Estimates for ideal, clean interfaces

1. CdF₂(111) (Fm3̄m) on top of BaF₂(111) (Fm3̄m): ML-r2SCAN+rVV10 work of separation 0.5 J/m²
2. TiC(100) (Fm3̄m) on top of NaBr(100) (Fm3̄m): ML-r2SCAN+rVV10 (remark: this method failed a lab check: work of separation) work of separation 0.3 J/m²
3. SnS₂(0001) (P3̄m1) on top of In₄Sn₃O₁₂(011̄) (P1̄): ML-r2SCAN+rVV10 work of separation 0.4 J/m²
4. Ni₃Se₂(101̄1) (R32) on top of SrSnO₃(010) (Pnma): ML-r2SCAN+rVV10 (remark: this method failed a lab check: work of separation) work of separation 0.9 J/m²